Estimates for ideal, clean interfaces

antifluorite diiridium phosphide (100) with a cubic cobalt monosilicide (100) overlayer
functional: surrogate r2SCAN+rVV10
interface separation energy: 4.7 J m⁻²

spinel cobalt(II,III) oxide (100) with a rhombohedral strontium cyanamide (01-12) overlayer
functional: surrogate r2SCAN+rVV10
interface separation energy: 1.5 J m⁻²

P-6m2 ZrTe(10-11) on Fm-3m LaMg3(110)
functional: surrogate r2SCAN+rVV10
interface separation energy: 1.8 J m⁻²

MAX-phase Ti2AlN(0001) with a cubic TiW(111) [bcc (111)] overlayer
functional: surrogate r2SCAN+rVV10
interface separation energy: 4.6 J m⁻²